Formula; Symmetry; Theory; Predicted onset above band gap [eV]
K2AlCo2H5C4O14; P21/c; ML-r2SCAN+rVV10 shifted to the HSE06 gap; 0.254
Cs2TaF7; P21/c, no. 14; ML-r2SCAN shifted to the HSE06 gap; 0.084
C13H13ClB2OS; P-1, no. 2; ML-r2SCAN+rVV10 shifted to the HSE06 gap; 0.057
KZnF3; Pnma, no. 62; ML-r2SCAN+U shifted to the HSE06 gap; 1.284
Rb2NbO3F; Pnma, no. 62; ML-r2SCAN shifted to the HSE06 gap; 0.431
K3TlIn2Cl6; C2/m; ML-r2SCAN+rVV10 shifted to the HSE06 gap; 0.083
ordered LiMg0.5Zn2.5NbO6; P4mm, no. 99; ML-r2SCAN shifted to the HSE06 gap; 0.938
KAgNiI4; I-4, no. 82; ML-r2SCAN+U+rVV10 shifted to the HSE06 gap; 0.139
Th4NpN10; Cmc21, no. 36; ML-r2SCAN shifted to the HSE06 gap; 0.158
Sr5(PO4)3I; P63/m; ML-r2SCAN shifted to the HSE06 gap; 0.597
GaSiBH2CCl3; P21/c; ML-r2SCAN+rVV10 shifted to the HSE06 gap; 0.102
Se7H17Cl3NOSb; P-1, no. 2; ML-r2SCAN+rVV10 shifted to the HSE06 gap; 0.089
Li11Mn7Bi2Sb2O28; P-6, no. 174; ML-r2SCAN+U shifted to the HSE06 gap; 0.355
SrIn2I8; C2/m, no. 12; ML-r2SCAN+rVV10 shifted to the HSE06 gap; 0.103
C18H18N4O10S2; P-1, no. 2; ML-r2SCAN+rVV10 shifted to the HSE06 gap; 0.065
NaCr2F6; Pc; ML-r2SCAN+U shifted to the HSE06 gap; 0.050
La2SF4; R-3m, no. 166; ML-r2SCAN shifted to the HSE06 gap; 0.071
NaBiZnF6; P-31c, no. 163; ML-r2SCAN shifted to the HSE06 gap + spin-orbit coupling; 0.138
S12H9FN2O; Cc; ML-r2SCAN+rVV10 shifted to the HSE06 gap; 0.068
ordered SrSn0.5Ge0.5N2; Pmn21, no. 31; ML-r2SCAN shifted to the HSE06 gap; 0.334
SrCa2PbBr8; Cmmm, no. 65; ML-r2SCAN+rVV10 shifted to the HSE06 gap; 0.160
Na2MnCr2O6; C2/m, no. 12; ML-r2SCAN+U shifted to the HSE06 gap; 0.153
LaAg3S3; R-3, no. 148; ML-r2SCAN shifted to the HSE06 gap; 0.073
YNbPt2Sn2; Pmn21; ML-r2SCAN shifted to the HSE06 gap; 0.538